Surrogate-model predictions

formula; method; remark; W_sep [J/m²]
SnO2-terminated BaSnO3(001)/Zr(0001) interface; estimated r2SCAN+rVV10; this method failed a lab check: a work of adhesion's change between two substrates; 3.78
MoP2(010)/WSi2(001) junction; estimated r2SCAN+rVV10; -; 2.23
LiGa(110)/YPt2(110) junction; estimated r2SCAN+rVV10; -; 2.63
Pb(111)/Mg(10-11) junction; estimated r2SCAN+rVV10; -; 1.26
Mo5Si3(101)/Cu(110) junction; estimated r2SCAN+rVV10; -; 3.57
ThN(111)/Pd2Si(0001) junction; estimated r2SCAN+rVV10; -; 4.25
F-43m ScNiBi(110) on I-43m Li3NbO4(110); estimated r2SCAN+rVV10; -; 0.81
Au(110)/Mg2GeO4(110) junction; estimated r2SCAN+rVV10; this method failed a lab check: work of separation; 1.37
Mo3Ge(111)/Bi2Ru2O7(111) junction; estimated r2SCAN+rVV10; -; 3.44
Mo5Ge3(110)/ZrC(100) junction; estimated r2SCAN+rVV10; -; 3.22
YB6(110)/PtSb(10-10) junction; estimated r2SCAN+rVV10; -; 1.93
Fm-3m Co2FeAl(111) on P-6m2 WC(10-11); estimated r2SCAN+rVV10; -; 4.66
CoB(210)/ScAl3(110) junction; estimated r2SCAN+rVV10; -; 3.17
Li2Se(110)/PrOBr(001) junction; estimated r2SCAN+rVV10; -; 0.3
TaP(001)/NbAs(101) junction; estimated r2SCAN+rVV10; -; 4.21
V8N(100)/YCu5(0001) junction; estimated r2SCAN+rVV10; -; 3.82
Pd3Sn(111)/Mg(0001) junction; estimated r2SCAN+rVV10; -; 2.32
RuAl(100)/Ta4N5(100) junction; estimated r2SCAN+rVV10; -; 4.69
TiSi2(001) [Fddd]/rhombohedral MoS2(0001) junction; estimated r2SCAN+rVV10; this method failed a lab check: work of separation; 0.68
ThN(100)/YAg(110) junction; estimated r2SCAN+rVV10; -; 1.62
HoHg(100)/Zr3GeO8(001) junction; estimated r2SCAN+rVV10; this method failed a lab check: work of separation; 3.62
Hf3Si2(110)/Ta5Ge3(110) junction; estimated r2SCAN+rVV10; -; 4.51
HoTl(110)/LaCuO2(01-12) junction; estimated r2SCAN+rVV10; this method failed a lab check: work of separation; 1.55
In(101)/CuTe(001) junction; estimated r2SCAN+rVV10; -; 0.45